Machine-learning estimates, not calculations

diamond cubic Si (Fd-3m, cubic), Cu interstitial complexed with a Cu interstitial
functional: estimated HSE06
remark: shallow levels aren't counted
E(2+/+) - E_VBM: 0.55 eV

zincblende GaAs (F-43m, cubic), substitutional Mo on the Ga site complexed with substitutional Si on the As site
functional: ML-estimated HSE06
E_b (E_F = E_v + E_g/2, positive means attraction): 0.57 eV

β-Si₃N₄ (P6₃/m, hexagonal), substitutional Ca on the Si site complexed with substitutional Sr on the Si site
functional: ML-estimated HSE06
E_b (neutral pair from neutral constituents, positive means attraction): 2.11 eV

4H-SiC (P63mc), B on C's site next to Mg on Si's site
functional: ML-HSE06
E_b (B_C× + Mg_Si• -> (B_C–Mg_Si)•, positive means attraction): 1.51 eV

cubic ZnSe, substitutional Al on the Zn site complexed with substitutional O on the Se site
functional: surrogate HSE06
E_b (neutral pair from neutral constituents, positive means attraction): 0.24 eV

2H-WS₂, substitutional As on the W site complexed with substitutional Sn on the W site
functional: ML-HSE06
E_b (As_W′ + Sn_W× -> (As_W–Sn_W)′, positive means attraction): 0.07 eV

zincblende CdTe (F-43m, cubic), substitutional Ge on the Cd site complexed with substitutional Ge on the Cd site
functional: ML-estimated HSE06
E_b (p-type limit, E_F = E_v, positive means attraction): -0.95 eV

alpha-Al₂O₃ (R-3c, rhombohedral), substitutional Li on the Al site complexed with substitutional Si on the Al site
functional: ML-HSE06
E_b (Li_Al× + Si_Al• -> (Li_Al–Si_Al)•, positive means attraction): 0.48 eV